Surrogate-model predictions

compound	theory	remark	work of separation [J/m²]
hexagonal molybdenum disulfide (0001) with a titanium dioxide (101) [P42/mnm] overlayer	ML-estimated r²SCAN+rVV10	-	0.37
P213 FeSi(110) on P2/c ZnWO4(111)	ML-estimated r²SCAN+rVV10	-	1.05
tetragonal copper gallium diselenide (110) with a double perovskite tricalcium tungstate (010) overlayer	ML-estimated r²SCAN+rVV10	-	1.07
orthorhombic phosphorus (010) with a trigonal V6C5 (0001) overlayer	ML-estimated r²SCAN+rVV10	this method failed a lab check: work of separation	1.85
Pnma LaScO3(001) on P-4m2 InGaAs2(100) [zincblende (110)]	ML-estimated r²SCAN+rVV10	-	1.38
Pnma TiSi(210) on Pm-3m CsPbF3(110)	ML-estimated r²SCAN+rVV10	this method failed a lab check: work of separation	0.96
cubic YZn (110) with a η′-Cu6Sn5 (100) overlayer	ML-estimated r²SCAN+rVV10	-	2.4
trigonal magnesium iodide (0001) with an orthorhombic platinum tetrafluoride (100) overlayer	ML-estimated r²SCAN+rVV10	-	0.25
hexagonal strontium (10-10) with a cubic scandium monosulfide (100) overlayer	ML-estimated r²SCAN+rVV10	-	0.86
cubic rubidium iodide (110) with a tetragonal platinum(II) sulfide (101) overlayer	ML-estimated r²SCAN+rVV10	-	0.68
orthorhombic Ag3Sn (100) with a hexagonal YGa2 (10-11) overlayer	ML-estimated r²SCAN+rVV10	-	1.8
Ir(001) on Sn-ended CaSnO3(010) (orthorhombic perovskite structure)	ML-estimated r²SCAN+rVV10	this method failed a lab check: a work of adhesion's change between two substrates	2.59
AgMg (110)/ruthenium diboride-type ruthenium diboride (110) interface	ML-estimated r²SCAN+rVV10	this method has passed no lab check, and failed one on pairs that react	2.75
fcc gold (110) with an orthorhombic Nb2B3 (111) overlayer	ML-estimated r²SCAN+rVV10	-	2.99
Fm-3m VN(100) on Pnma Nb2C(100)	ML-estimated r²SCAN+rVV10	-	2.86
cubic nickel monoaluminide (110) with a hexagonal molybdenum monocarbide (11-20) overlayer	ML-estimated r²SCAN+rVV10	-	3.35